amorphous SiO₂/HfO₂ with a mixed-oxide dipole layer (75% Li, 25% Mg) was studied in ML-r2SCAN meta-GGA (remark: a learned potential made the glass; this method failed a lab check; the HfO2 is largely crystalline), where its threshold shift equals -0.750 V.

amorphous SiO2/HfO2 with an oxide layer of 75% Ti and 25% Tc was studied in ML-r2SCAN meta-GGA (remark: a learned potential made the glass; this method failed a lab check; the HfO2 is largely crystalline), where its threshold shift equals -0.243 V.